Estimates for ideal, clean interfaces

crystal	theory	remark	work of separation [J/m²]
Im3̄m Fe(110) covered by Im3̄m Li(100)	ML-predicted r²SCAN+rVV10	-	2.5
I4/mmm Ba₂ZrS₄(001) covered by I4/mmm Sr₄As₂O(001)	ML-predicted r²SCAN+rVV10	-	1.1
P3̄m1 BaMg₂Bi₂(101̄1) covered by P6₃/mmc Ru(0001)	ML-predicted r²SCAN+rVV10	this method failed a lab check: work of separation	1.9
Fm3̄m NaH(100) covered by Fm3̄m HoTe(100)	ML-predicted r²SCAN+rVV10	this method failed a lab check: work of separation	0.3
Cmce Ga(100) covered by I4/mcm CuAl₂(101)	ML-predicted r²SCAN+rVV10	-	1.7
Fm3̄m ThP(100) covered by P4/nmm InBi(001)	ML-predicted r²SCAN+rVV10	-	0.7
Cmcm TaB(111) on P63/mmc Ho(0001)	ML-predicted r²SCAN+rVV10	-	3.5
I4/mcm Cr5B3(001) on P-6m2 LiPd(10-10)	ML-predicted r²SCAN+rVV10	-	3.9
Pbcm CaNb₂O₄(010) covered by R3̄ CaSnF₆(112̄0)	ML-predicted r²SCAN+rVV10	-	2.1
I4̄2m V₃S(100) covered by Pm3̄m MgAu(110)	ML-predicted r²SCAN+rVV10	-	2.3
P6/mmm YGa2(10-11) on P63/mmc MoS2(0001)	ML-predicted r²SCAN+rVV10	this method failed a lab check: work of separation	0.6
Fm3̄m Li₂O(111) covered by Im3̄m Nb(110)	ML-predicted r²SCAN+rVV10	this method failed a lab check: work of separation	0.6
P4/nmm InBi(001) covered by Pnma PdGe(111)	ML-predicted r²SCAN+rVV10	-	1.2
Fm3̄m NaF(100) covered by I222 Ag₂BaSnSe₄(001)	ML-predicted r²SCAN+rVV10	-	0.3
Fd3̄m YIr₂(110) covered by Fm3̄m Ir(110)	ML-predicted r²SCAN+rVV10	-	5.9
R-3m KYS2(10-14) on P-3m1 CaI2(0001)	ML-predicted r²SCAN+rVV10	-	0.2